Estimated by a model fitted to DFT

compound, functional, remark, result
BeSe(110) on top of Ag2GeO3(011), ML-estimated r2SCAN+rVV10, -, work of separation (WoS) 0.72 J/m2
Sc2O2S(0001) on top of cubic CdSe(100), ML-estimated r2SCAN+rVV10, -, work of separation (WoS) 0.4 J/m2
Lu(0001) on top of FeSi(100), ML-estimated r2SCAN+rVV10, this method failed a lab check: work of separation, work of separation (WoS) 4.17 J/m2
Pd7Se2(001) on top of As2Te3(001), ML-estimated r2SCAN+rVV10, this method failed a lab check: work of separation, work of separation (WoS) 1.54 J/m2
Nb5N6(10-10) on top of CuAu(001), ML-estimated r2SCAN+rVV10, -, work of separation (WoS) 3.13 J/m2
W2C(101) on top of SnSe(100) (Pnma), ML-estimated r2SCAN+rVV10, this method failed a lab check: work of separation, work of separation (WoS) 2.02 J/m2
AcH2(110) on top of ThGe(100), ML-estimated r2SCAN+rVV10, -, work of separation (WoS) 1.31 J/m2
Ru2Si(001) on top of hexagonal YSi2(10-11), ML-estimated r2SCAN+rVV10, -, work of separation (WoS) 3.68 J/m2
SrF2(111) on top of SnS(100), ML-estimated r2SCAN+rVV10, -, work of separation (WoS) 0.26 J/m2
I4/mmm In(101) on Fm-3m Rb2PtCl6(111), ML-estimated r2SCAN+rVV10, this method failed a lab check: work of separation, work of separation (WoS) 0.37 J/m2
BaSb2O6(11-20) on top of K2PtS2(011), ML-estimated r2SCAN+rVV10, -, work of separation (WoS) 0.66 J/m2
Pm-3m ScPt(110) on Pnma NdRhO3(001), ML-estimated r2SCAN+rVV10, this method failed a lab check: work of separation, work of separation (WoS) 3.59 J/m2
Pd(111) on TiB(210) (FeB structure), ML-estimated r2SCAN+rVV10, "this method has passed no lab check, and failed one on pairs that react", interfacial cleavage energy 4.84 J/m2
BaMgF4(010) on top of MgAl2O4(110), ML-estimated r2SCAN+rVV10, -, work of separation (WoS) 0.98 J/m2
SiSe2(100) on top of CdAs2(110), ML-estimated r2SCAN+rVV10, -, work of separation (WoS) 0.32 J/m2
Pm-3m FeNi3(100) on Im-3m V(110), ML-estimated r2SCAN+rVV10, -, work of separation (WoS) 6.42 J/m2